Q: What does ML-r2SCAN+rVV10 give for ML SnO contacted by Hf(10-10)?
A: The energy per unit area to separate the interface into unrelaxed slabs is 2.34 J/m2.

Task: estimate the ML-r2SCAN+rVV10 result for ML Bi2Se3 contacted by Au(111).
Answer: energy per unit area to separate the interface into unrelaxed slabs 0.64 J/m2

Task: estimate the ML-r2SCAN+rVV10 result for ML SnS contacted by TaC(100).
Answer: energy per unit area to separate the interface into unrelaxed slabs 0.83 J/m2

Task: estimate the ML-r2SCAN+rVV10 result for ML InSe contacted by ZrSiS.
Answer: energy per unit area to separate the interface into unrelaxed slabs 0.30 J/m2

Q: What does ML-r2SCAN+rVV10 give for ML SnS contacted by Pd(110)?
A: The energy per unit area to separate the interface into unrelaxed slabs is 3.01 J/m2.

Q: What does ML-r2SCAN+rVV10 give for ML SnS contacted by Cu(110)?
A: The energy per unit area to separate the interface into unrelaxed slabs is 1.42 J/m2.

Task: estimate the ML-r2SCAN+rVV10 result for monolayer BiOCl on RuO2(110).
Answer: energy per unit area to separate the interface into unrelaxed slabs 0.43 J/m2

Task: estimate the ML-r2SCAN+rVV10 result for ML MoSSe (S side down) contacted by Ti(10-11).
Answer: energy per unit area to separate the interface into unrelaxed slabs 4.20 J/m2

Task: estimate the ML-r2SCAN+rVV10 result for ML MoTe2 contacted by Sc(0001).
Answer: energy per unit area to separate the interface into unrelaxed slabs 1.64 J/m2

Q: What does ML-r2SCAN+rVV10 give for ML BiOCl contacted by 1T-TaS2?
A: The energy per unit area to separate the interface into unrelaxed slabs is 0.23 J/m2.

Task: estimate the ML-r2SCAN+rVV10 result for ML Sb2Te3 contacted by NiTe2.
Answer: energy per unit area to separate the interface into unrelaxed slabs 0.31 J/m2

Task: estimate the ML-r2SCAN+rVV10 result for ML BiOI contacted by Zn(0001).
Answer: energy per unit area to separate the interface into unrelaxed slabs 0.32 J/m2

Task: estimate the ML-r2SCAN+rVV10 result for ML GaTe contacted by Ru(10-10).
Answer: energy per unit area to separate the interface into unrelaxed slabs 1.61 J/m2

Task: estimate the ML-r2SCAN+rVV10 result for ML InSe contacted by Re(10-10).
Answer: energy per unit area to separate the interface into unrelaxed slabs 4.04 J/m2

Task: estimate the ML-r2SCAN+rVV10 result for monolayer SnS on Ir(111).
Answer: energy per unit area to separate the interface into unrelaxed slabs 1.86 J/m2

Q: What does ML-r2SCAN+rVV10 give for monolayer SnSe2 on VSe2?
A: The energy per unit area to separate the interface into unrelaxed slabs is 0.25 J/m2.